Within ML-HSE06, MgMoNiO<sub>5</sub> (space group C2/c) is found to have a predicted band gap of 2.8 eV.
Within ML-r2SCAN+U, FI<sub>8</sub>In<sub>2</sub>KVZn (space group C2) is found to have a formation energy of -1.0 eV/atom.
hexagonal TaB<sub>2</sub>(0001)/cubic Ge(110), coincidence cell 2 was studied in ML-r2SCAN+rVV10 (remark: this method failed a lab check), where its work of separation equals 3.6 J/m².
Within ML-r2SCAN+U+rVV10, Cl<sub>6</sub>KLiMo (space group C2) is found to have a hole mass of 8 m_e.